Machine-learning estimates, not calculations

{"formula": "diamond cubic Si", "sg": "Fd-3m, No. 227", "case": "nearest-neighbor O_i–Fe_i pair", "xc": "ML-estimated DFT-HSE06", "complex binding energy (energy cost of separating the pair) for neutral pair from neutral constituents [eV]": 0.43}
{"formula": "diamond-cubic Ge", "sg": "Fd-3m", "case": "interstitial H next to interstitial Li", "xc": "estimated DFT-HSE06", "complex binding energy (energy cost of separating the pair) for EF = Ev + Eg/2 [eV]": 0.77}
{"formula": "ordered Hf0.5Zr0.5O2", "sg": "Pc, No. 7", "case": "nearest-neighbor Li_i–P_Hf pair, ordered arrangement of the alloy atoms", "xc": "surrogate DFT-HSE06", "complex binding energy (energy cost of separating the pair) for P_Hf^{•} + Li_i^{•} → (P_Hf–Li_i)^{••} [eV]": 0.58}
{"formula": "β-Si3N4", "case": "nearest-neighbor Sn_Si–K_Si pair", "xc": "ML-predicted DFT-HSE06", "complex binding energy (energy cost of separating the pair) for neutral pair from neutral constituents [eV]": 0.46}
{"formula": "baddeleyite-type HfO2", "case": "nearest-neighbor Si_Hf–P_Hf pair", "xc": "estimated DFT-HSE06", "complex binding energy (energy cost of separating the pair) for P_Hf′ + Si_Hf^{×} → (P_Hf–Si_Hf)′ [eV]": 0.79}
{"formula": "m-ZrO2", "case": "nearest-neighbor v_Zr–Sn_Zr pair", "xc": "surrogate DFT-HSE06", "remark": "shallow levels aren't counted", "(4-/6-) charge transition level above the VBM [eV]": 4.75}
{"formula": "4H-SiC", "sg": "P6_3mc, No. 186", "case": "nearest-neighbor Pt_Si–F_C pair", "xc": "surrogate DFT-HSE06", "remark": "shallow levels aren't counted", "acceptor ionization energy (0/1-) [eV]": 2.3}
{"formula": "α-quartz SiO2", "sg": "P3221", "case": "Zn on Si's site next to Zr on Si's site", "xc": "ML-predicted DFT-HSE06", "complex binding energy (energy cost of separating the pair) for Zn_Si′′ + Zr_Si^{×} → (Zn_Si–Zr_Si)′′ [eV]": 0.04}
{"formula": "CuAu-I ordered InGaAs2", "sg": "P-4m2", "case": "Cl on As's site next to interstitial Co, an ordered alloy", "xc": "ML-DFT-HSE06", "complex binding energy (energy cost of separating the pair) for Cl_As^{×} + Co_i^{•} → (Cl_As–Co_i)^{•} [eV]": 0.37}
{"formula": "zincblende ZnSe", "case": "diffusion of the Be_Zn-v_Zn complex, doubly negative", "xc": "surrogate DFT-r2SCAN", "migration barrier [eV]": 1.5}
{"formula": "C-type Y2O3", "case": "nearest-neighbor N_i–Sc_Y pair", "xc": "ML-estimated DFT-HSE06", "complex binding energy (energy cost of separating the pair) for Sc_Y^{•} + N_i^{••} → (Sc_Y–N_i)^{•••} [eV]": 0.8}
{"formula": "bixbyite Sc2O3", "case": "diffusion of the Ba_Sc-v_Sc complex, net charge -4", "xc": "ML-DFT-HSE06", "migration barrier [eV]": 2.77}